Estimates from a network trained on simulations for real and hypothetical materials (not simulated directly).

Task: estimate the ML-r2SCAN meta-GGA result for Rh2(TeO3)3 (I41/amd).
Answer: estimated Eg 1.1 eV

Task: estimate the ML-r2SCAN meta-GGA result for AuPdBa6 (P4mm, No. 99).
Answer: estimated Eg 0.0 eV

Q: What does ML-r2SCAN meta-GGA give for Au6In5Mg10Y12 (Imm2, No. 44)?
A: The estimated Eg is 0.0 eV.

Q: What does ML-r2SCAN meta-GGA give for SnRh4Co4Mn4Sb3 (R-3m, No. 166)?
A: The estimated Eg is 0.0 eV.

Task: estimate the ML-r2SCAN meta-GGA result for V2Bi3As3Rh2W2 (P2/m).
Answer: estimated Eg 0.0 eV

Task: estimate the ML-r2SCAN meta-GGA result for AuV4SiC2 (P-6m2, No. 187).
Answer: estimated Eg 0.0 eV

Task: estimate the ML-r2SCAN meta-GGA result for Mg6Ti6In3NiRu3 (P2/m).
Answer: estimated Eg 0.0 eV

Task: estimate the ML-DFT-LDA result for Co6Y15SbAs2 (I-42m, No. 121).
Answer: estimated Eg 0.0 eV